Estimated by a model fitted to DFT

formula & method & remark & work of separation W$_{sep}$ [J/m^2] \\
\hline
Fm-3m Al(110) on Fm-3m MnSe(100) & ML-r2SCAN+rVV10 & this method failed a lab check: work of separation & 0.89 \\
VN (100)/CaZn$_2$As$_2$ (10-11) interface & ML-r2SCAN+rVV10 & this method failed a lab check: work of separation & 0.72 \\
Nb(110) on NbSi2(0001) (C40 structure) & ML-r2SCAN+rVV10 & this method has passed no lab check, and failed one on pairs that react & 4.57 \\
Cmcm TiSi2(021) on P42/nmc ZrO2(100) & ML-r2SCAN+rVV10 & this method failed a lab check: work of separation & 1 \\
Fm-3m YB12(100) on I-42m Cu2ZnGeS4(001) & ML-r2SCAN+rVV10 & this method failed a lab check: work of separation & 1.47 \\
SrPd$_5$ (0001)/Ta$_2$N (11-2-1) interface & ML-r2SCAN+rVV10 & - & 4.2 \\
P4/mmm FePt(001) on P4mm PbTiO3(210) & ML-r2SCAN+rVV10 & this method failed a lab check: work of separation & 2.19 \\
TbMg (111)/YMg (100) interface & ML-r2SCAN+rVV10 & - & 1.92 \\
La(111) on TiAl-ended Ti3AlC(001) (antiperovskite structure) & ML-r2SCAN+rVV10 & this method has passed no lab check, and failed one on pairs that react & 2.18 \\
Im-3m Fe(110) on P-3m1 Mg3Sb2(0001) & ML-r2SCAN+rVV10 & this method failed a lab check: work of separation & 1.84 \\
hexagonal YSi$_2$ (11-20)/LuVO$_4$ (100) interface & ML-r2SCAN+rVV10 & this method failed a lab check: work of separation & 0.63 \\
Fd-3m YIr2(110) on P6/mmm BaAg5(11-21) & ML-r2SCAN+rVV10 & - & 2.57 \\
YCo$_5$ (10-10)/PtCoO$_2$ (11-20) interface & ML-r2SCAN+rVV10 & - & 3.2 \\
Pm-3m ZrRu(110) on R-3m Sb2Te2Se(0001) & ML-r2SCAN+rVV10 & this method failed a lab check: work of separation & 1.79 \\
P6/mmm ScB2(0001) on P6/mmm MgB2(10-11) & ML-r2SCAN+rVV10 & - & 3.68 \\
MgTe (10-10)/SrAl$_4$O$_7$ (110) interface & ML-r2SCAN+rVV10 & - & 1.36 \\
Fm-3m LaH2(111) on P-6m2 WC(10-11) & ML-r2SCAN+rVV10 & - & 2.55 \\
P4/mmm TiAl(110) on Pm-3m FeRh(100) & ML-r2SCAN+rVV10 & - & 3.7 \\
ScRh$_3$ (111)/LaCu$_2$ (0001) interface & ML-r2SCAN+rVV10 & - & 3.3 \\
LaInO$_3$ (001)/Ba$_3$V$_2$O$_8$ (01-12) interface & ML-r2SCAN+rVV10 & - & 1.2 \\
V$_3$B$_2$ (100)/NbAu$_2$ (11-20) interface & ML-r2SCAN+rVV10 & - & 4.53 \\
ZrIr$_3$ (111)/KAgO (101) interface & ML-r2SCAN+rVV10 & this method failed a lab check: work of separation & 1.67 \\
tetragonal MoO$_2$ (100)/BaMg$_2$Sb$_2$ (0001) interface & ML-r2SCAN+rVV10 & this method failed a lab check: work of separation & 0.97 \\
Zr$_5$Al$_3$C (10-10)/WSe$_2$ (0001) interface & ML-r2SCAN+rVV10 & this method failed a lab check: work of separation & 0.8 \\
P63/mmc Ti(10-10) on Pmn21 AgCu2PS4(010) & ML-r2SCAN+rVV10 & this method failed a lab check: work of separation & 3.69 \\
Fd-3m Ge(100) on F-43m AlP(110) & ML-r2SCAN+rVV10 & - & 1.39 \\
CuAu (001)/Rb$_2$Se$_3$ (010) interface & ML-r2SCAN+rVV10 & this method failed a lab check: work of separation & 1.28 \\
W$_2$B (001)/PaIr$_3$ (110) interface & ML-r2SCAN+rVV10 & - & 5.73 \\
PbS (111)/GaSe (0001) (P6$_3$/mmc) interface & ML-r2SCAN+rVV10 & - & 0.2 \\
Cu$_3$Al (021)/CoSn$_2$ (100) interface & ML-r2SCAN+rVV10 & - & 1.83 \\
BaNb$_4$O$_6$ (001)/LuVO$_4$ (110) interface & ML-r2SCAN+rVV10 & this method failed a lab check: work of separation & 1.11 \\
C2/c BiVO4(11-1) on Fm-3m K2SnCl6(100) & ML-r2SCAN+rVV10 & - & 0.28 \\